Q: What does ML-r²SCAN give for KLaAu2Sb2 (P-3m1, #164)?
A: The density is 7.86 g/cm3.

Task: estimate the ML-r²SCAN result for NbFe3Sb2O12 (C2/m).
Answer: density 5.62 g/cm3

Q: What does ML-r²SCAN give for Zn2SrSc2S6 (C2/m, #12)?
A: The density is 3.34 g/cm3.

Task: estimate the ML-r²SCAN result for GdHfIr4 (Pbam, #55).
Answer: density 17.7 g/cm3

Task: estimate the ML-r2SCAN+rVV10 result for Sb3Ge4Bi3 (P-62m, #189).
Answer: density 7.48 g/cm3

Q: What does ML-r2SCAN+rVV10 give for Fr4Ce2Cu6MoSe8S4 (P-1)?
A: The density is 5.73 g/cm3.

Q: What does ML-r²SCAN give for La3Ta3Al10Fe6Au2 (Cmce, #64)?
A: The density is 7.73 g/cm3.

Task: estimate the ML-HSE result for Be2Al4Sn2SiO14 (P1, #1).
Answer: density 4.63 g/cm3

Q: What does ML-r²SCAN give for Ca2Nb5O9 (P4/mmm, #123)?
A: The density is 5.60 g/cm3.

Q: What does ML-r²SCAN give for La3Ga3Ge (Imm2, #44)?
A: The density is 6.29 g/cm3.

Q: What does ML-r²SCAN give for Na4Zn3S5 (Pnma)?
A: The density is 3.08 g/cm3.

Task: estimate the ML-r²SCAN result for Mn3Be4Ni2B2Mo3 (Pmmm, #47).
Answer: density 7.19 g/cm3

Task: estimate the ML-r²SCAN result for Ca9Nb3SiPt3 (P-4, #81).
Answer: density 4.87 g/cm3

Q: What does ML-r2SCAN+U give for Na2AgF6 (P2_1/c, #14)?
A: The density is 3.62 g/cm3.

Task: estimate the ML-r²SCAN result for Ta3Nb3Cu2SnPt3 (R3m, #160).
Answer: density 13.5 g/cm3

Task: estimate the ML-r²SCAN result for YbRu2Si2 (I4/mmm, #139).
Answer: density 8.79 g/cm3